Learned estimates of DFT results for known or invented materials (not first-principles results)

ML-r²SCAN+rVV10 run on C8H6BrNSe2 (P21) finished: electron effective mass = 4 m_0
ML-r2SCAN run on NiRh4Ir (C2/c) finished: E_form = 0.0 eV atom⁻¹
ML-r2SCAN run on Sr4OS3 (C2/m), (31-1) surface plane finished: ionization potential = 4.3 eV
ML-DD-RSH-CAM run on Ca3SiO (Imma), O on Si's site (remark: further charges may be stable) finished: ε(+/0) − E_v = 0.3 eV